Machine-learning estimates, not calculations

formula; method; remark; work of separation (WoS) [J m⁻²]
film of PtAl(100) on RuIn3(001); surrogate r²SCAN+rVV10; this method failed a lab check: work of separation; 2.21
film of LaH2(111) on LaSF(001); surrogate r²SCAN+rVV10; this method failed a lab check: work of separation; 1.09
film of VB2(10-11) on BaGeF6(01-12); surrogate r²SCAN+rVV10; this method failed a lab check: work of separation; 0.67
film of Cu(110) on LaBi(100); surrogate r²SCAN+rVV10; -; 1.63